Machine-learning estimates for real and hypothetical materials.

Crystal & Method & Remark & Result \\
\hline
junction between PbTiO3 and LaAl0.5In0.5O3 on SrZr0.25Ti0.75O3(001) & an ML model of a dielectric-dependent hybrid + SOC & this method failed a lab check & VBM of PbTiO3 relative to LaAl0.5In0.5O3 1.29 eV \\
Sr0.5Pb0.5SnO3/SrZrO3 on Ba0.5Pb0.5ZrO3(001) & an ML model of a dielectric-dependent hybrid + SOC & this method failed a lab check & VBM of Sr0.5Pb0.5SnO3 relative to SrZrO3 0.81 eV \\
junction between KTa0.5Nb0.5O3 and Sr0.5Pb0.5Sn0.75Ge0.25O3 on Ba0.5Ca0.5TiO3(001) & an ML model of a dielectric-dependent hybrid + SOC & this method failed a lab check & VBM of KTa0.5Nb0.5O3 relative to Sr0.5Pb0.5Sn0.75Ge0.25O3 -0.77 eV \\
β-Al1.5In0.5O3/β-AlIn0.25Ga0.75O3 on β-Al1.25In0.25Ga0.5O3(−201) & an ML model of a dielectric-dependent hybrid + SOC & this method failed a lab check & VBM of β-Al1.5In0.5O3 relative to β-AlIn0.25Ga0.75O3 0.02 eV \\
Ba0.5Sr0.5HfO3/KTaO3 on SrTiO3(001) & an ML model of a dielectric-dependent hybrid + SOC & this method failed a lab check & VBM of Ba0.5Sr0.5HfO3 relative to KTaO3 0.03 eV \\
junction between CaSnO3 and NaTa0.5Sb0.5O3 on Ba0.5Pb0.5TiO3(001) & an ML model of a dielectric-dependent hybrid + SOC & this method failed a lab check & VBM of CaSnO3 relative to NaTa0.5Sb0.5O3 -0.20 eV \\
junction between β-Al0.75In0.25GaO3 and β-Al1.25In0.5Ga0.25O3 on β-Al1.25In0.5Ga0.25O3(−201) & an ML model of a dielectric-dependent hybrid + SOC & this method failed a lab check & VBM of β-Al0.75In0.25GaO3 relative to β-Al1.25In0.5Ga0.25O3 -0.03 eV \\
CaZrO3/LaGa0.75Sc0.25O3 on KNbO3(001) & an ML model of a dielectric-dependent hybrid + SOC & this method failed a lab check & VBM of CaZrO3 relative to LaGa0.75Sc0.25O3 -0.49 eV \\
junction between SrZr0.5Ti0.5O3 and BiLuO3 on Ba0.5Pb0.5TiO3(001) & an ML model of a dielectric-dependent hybrid + SOC & this method failed a lab check & VBM of SrZr0.5Ti0.5O3 relative to BiLuO3 -1.32 eV \\
junction between NaNbO3 and PbTiO3 on LaAlO3(001) & an ML model of a dielectric-dependent hybrid + SOC & this method failed a lab check & VBM of NaNbO3 relative to PbTiO3 -1.51 eV \\
junction between SrSnO3 and SrHfO3 on NaTa0.75Nb0.25O3(001) & an ML model of a dielectric-dependent hybrid + SOC & this method failed a lab check & VBM of SrSnO3 relative to SrHfO3 -0.34 eV \\
KTaO3/AgTaO3 on Ba0.5Sr0.5HfO3(001) & an ML model of a dielectric-dependent hybrid + SOC & this method failed a lab check & VBM of KTaO3 relative to AgTaO3 -0.38 eV \\
junction between Y0.5Bi0.5ScO3 and BaSnO3 on Sr0.5Ca0.5Zr0.5Ti0.5O3(001) & an ML model of a dielectric-dependent hybrid + SOC & this method failed a lab check & VBM of Y0.5Bi0.5ScO3 relative to BaSnO3 1.71 eV \\
junction between LaScO3 and YGa0.25Lu0.75O3 on SrTiO3(001) & an ML model of a dielectric-dependent hybrid + SOC & this method failed a lab check & VBM of LaScO3 relative to YGa0.25Lu0.75O3 -0.35 eV \\
junction between Ba0.5Pb0.5ZrO3 and PbSn0.5Ti0.5O3 on NdGaO3(001) & an ML model of a dielectric-dependent hybrid + SOC & this method failed a lab check & VBM of Ba0.5Pb0.5ZrO3 relative to PbSn0.5Ti0.5O3 -0.05 eV \\
junction between β-Al0.5In0.5GaO3 and β-Al0.5Ga1.5O3 on β-Ga2O3(−201) & an ML model of a dielectric-dependent hybrid + SOC & this method failed a lab check & VBM of β-Al0.5In0.5GaO3 relative to β-Al0.5Ga1.5O3 0.42 eV \\
junction between SrSn0.25Ti0.75O3 and AgTa0.25Sb0.75O3 on BaSnO3(001) & an ML model of a dielectric-dependent hybrid + SOC & this method failed a lab check & VBM of SrSn0.25Ti0.75O3 relative to AgTa0.25Sb0.75O3 -0.29 eV \\
junction between β-Al0.5Ga1.5O3 and β-Al1.25In0.5Ga0.25O3 on β-Al0.75In0.5Ga0.75O3(001) & an ML model of a dielectric-dependent hybrid + SOC & this method failed a lab check & VBM of β-Al0.5Ga1.5O3 relative to β-Al1.25In0.5Ga0.25O3 0.23 eV \\
junction between KTaO3 and PbHfO3 on SrTiO3(001) & an ML model of a dielectric-dependent hybrid + SOC & this method failed a lab check & VBM of KTaO3 relative to PbHfO3 -1.06 eV \\
β-Ga2O3/β-Al1.5Ga0.5O3 on β-InGaO3(−201) & an ML model of a dielectric-dependent hybrid + SOC & this method failed a lab check & VBM of β-Ga2O3 relative to β-Al1.5Ga0.5O3 0.33 eV \\
junction between K0.5Ag0.5TaO3 and PbSn0.5Ti0.5O3 on K0.5Ag0.5NbO3(001) & an ML model of a dielectric-dependent hybrid + SOC & this method failed a lab check & VBM of K0.5Ag0.5TaO3 relative to PbSn0.5Ti0.5O3 -0.67 eV \\
NaNbO3/La0.5Y0.5Al0.25Sc0.75O3 on LaScO3(001) & an ML model of a dielectric-dependent hybrid + SOC & this method failed a lab check & VBM of NaNbO3 relative to La0.5Y0.5Al0.25Sc0.75O3 0.28 eV \\
junction between NaSbO3 and KTaO3 on KTaO3(001) & an ML model of a dielectric-dependent hybrid + SOC & this method failed a lab check & VBM of NaSbO3 relative to KTaO3 -0.33 eV \\
NaTaO3/K0.5Ag0.5Ta0.5Nb0.5O3 on NaTaO3(001) & an ML model of a dielectric-dependent hybrid + SOC & this method failed a lab check & VBM of NaTaO3 relative to K0.5Ag0.5Ta0.5Nb0.5O3 -0.84 eV \\
junction between K0.5Ag0.5NbO3 and PbZr0.5Ge0.5O3 on NaTaO3(001) & an ML model of a dielectric-dependent hybrid + SOC & this method failed a lab check & VBM of K0.5Ag0.5NbO3 relative to PbZr0.5Ge0.5O3 -0.36 eV \\
junction between SrHf0.5Ti0.5O3 and Ca0.5Pb0.5SnO3 on PbHfO3(001) & an ML model of a dielectric-dependent hybrid + SOC & this method failed a lab check & VBM of SrHf0.5Ti0.5O3 relative to Ca0.5Pb0.5SnO3 -0.69 eV \\
junction between KTaO3 and YLuO3 on PbSnO3(001) & an ML model of a dielectric-dependent hybrid + SOC & this method failed a lab check & VBM of KTaO3 relative to YLuO3 -0.22 eV \\
junction between β-Al0.75Ga1.25O3 and β-Al1.5In0.5O3 on β-LuInO3(−201) & an ML model of a dielectric-dependent hybrid + SOC & this method failed a lab check & VBM of β-Al0.75Ga1.25O3 relative to β-Al1.5In0.5O3 0.20 eV \\
junction between SrSn0.5Ti0.5O3 and SrZrO3 on Ca0.5Pb0.5SnO3(001) & an ML model of a dielectric-dependent hybrid + SOC & this method failed a lab check & VBM of SrSn0.5Ti0.5O3 relative to SrZrO3 0.23 eV \\
β-Al0.5Ga1.5O3/β-Al1.5In0.5O3 on β-Al0.75Ga1.25O3(001) & an ML model of a dielectric-dependent hybrid + SOC & this method failed a lab check & VBM of β-Al0.5Ga1.5O3 relative to β-Al1.5In0.5O3 0.20 eV \\
KTa0.25Sb0.75O3/BaSn0.25Ti0.75O3 on SrTiO3(001) & an ML model of a dielectric-dependent hybrid + SOC & this method failed a lab check & VBM of KTa0.25Sb0.75O3 relative to BaSn0.25Ti0.75O3 -0.71 eV \\
La0.5Bi0.5Sc0.5Y0.5O3/LaAl0.5Y0.5O3 on BaSn0.5Ti0.5O3(001) & an ML model of a dielectric-dependent hybrid + SOC & this method failed a lab check & VBM of La0.5Bi0.5Sc0.5Y0.5O3 relative to LaAl0.5Y0.5O3 0.74 eV \\